However they are worded, all statements below give machine-learned estimates of the named method's results, not calculations or measurements. Some random noise has been added.

Our estimated r2SCAN estimate of the relaxed work of separation for the copper (111)/MnP-type nickel monosilicide (011) stack with N at 5.3 atoms per nm² between the layers (remark: not checked against measurements) is about 2.02 J/m².
Turning to a zirconium–sodium defect pair (Zr_Ge–Na_i) in zinc-blende SiGe (ordered alloy), the estimated HSE06 pair binding energy (neutral defects, energy released on pairing) amounts to 1.41 eV.
Question: For rock salt-type niobium nitride (001) coated with palladium (001), with 4.1e14 Cl atoms per square centimetre at the boundary (remark: not checked against measurements), what is the film-substrate work of separation (including relaxation, with the impurity remaining on the surface where it is more stable) in estimated r2SCAN? Answer: 0.36 J/m².
For the binding energy of the added interstitial of W at an interstitial site bound to a vacancy whose nearest neighbours include one P in diamond-cubic Ge (Fd-3m) (remark: all defects neutral), estimated HSE06 yields about 3.6 eV.
As for the Mo_i defect at an interface site in the ZrRh3/silicon (100) stack (remark: an idealized interface), the interface segregation energy with estimated r2SCAN comes out at -1.8 eV.
Note that the estimated HSE06 binding energy (positive if they attract) (between neutral defects) for Mo incorporated on the Zr sublattice next to interstitial vanadium in zircon-type ZrSiO$_{4}$ is 5.16 eV.
In estimated r2SCAN, the relaxed separation energy per unit area associated with an overlayer of gold (001) on rock salt-type sodium fluoride (001) with Cl at 0.85 monolayer coverage at the buried interface (remark: not checked against measurements) is 0.1 J/m².
[estimated HSE06] The E_b (neutral defects, > 0 is attractive) for the Cr–Ru complex (Crᵢ–Ruᵢ) in diamond cubic Si (Fd-3m, No. 227) is 0.71 eV.
At the estimated HSE06 level, the trapping energy (energy released when the neutral cluster binds one more neutral interstitial) for the complex formed when an extra Ni atom between lattice sites joins a vacant site bordered by four B in substitutional positions in diamond cubic Si (Fd-3m) is about 1.42 eV.
The estimated r2SCAN prediction for the work of separation of an interface holding 10.9 C atoms per square nanometre between silver (111) and B-type pentoxide-type niobium pentoxide (111) (remark: not checked against measurements) is 0.0 J/m².
The estimated HSE06 value of the complex binding energy (> 0 is attractive) for neutral defects for Mo on Y's site next to interstitial Sc in cubic Y2O3 (Ia-3) is 2.20 eV.
The estimated r2SCAN data give the relaxed separation work for the gold (001)/B-ended aluminium diboride-type niobium diboride (0001) interface after the addition of 7.0 atoms of H per square nanometre (remark: not checked against measurements) as about 0.8 J/m².
In this work, the pairing energy (energy released on pairing) for neutral pair from neutral constituents for the arsenic-silver pair (As_B–Agᵢ) in c-BN at the estimated HSE06 level is 1.76 eV.
[estimated r2SCAN] The interfacial dopant segregation energy for Bi substituting for Ge at an interface site in the ScPd3 (relaxed from COD 1523568)/germanium (111) stack (remark: an idealized interface) is -1.7 eV.
At the estimated HSE06 level, the binding energy (positive if they attract) (between neutral defects) for Sb on Si's site next to interstitial Nb in zinc-blende SiGe (F-43m, an ordered alloy) is about -0.32 eV.
Result for the Fe–Mn complex (FeSi–MnGe) in zinc-blende Si0.5Ge0.5 (an ordered alloy), estimated HSE06 level, binding energy (positive if they attract) (between neutral defects): 1.69 eV.
Result for Re on Mo's site next to interstitial Fe in 2H-MoS2 (P63/mmc), estimated HSE06 level, binding energy for neutral defects (positive means attraction): 0.58 eV.
